Rough figures, taken from calculations and perturbed at random.

Modelling N migration by the interstitial mechanism in Si (Fd-3m, diamond-cubic, charge -1) with approximate r2SCAN, one finds that the migration barrier (in all three dimensions) is 0.17 eV.
Estimated segregation energy (from the interior of Ge) for Ge on (001) Si with Se substitution for either Ge or Si at the interface (areal density 0.84 × 10¹⁴ cm⁻²) (approximate r2SCAN): -0.08 eV.
The approximate r2SCAN+rVV10 with HSE06 band edges result for the electron barrier from the lower sheet into the upper of a PbI2/GeBi2Te4 van der Waals heterostructure is 0.17 eV.
Applied to W on In's site next to interstitial O in InGaZnO4 (P2/m, an ordered alloy), approximate HSE06 gives the metastable transition level below conduction band (+2/+1) as 2.0 eV.
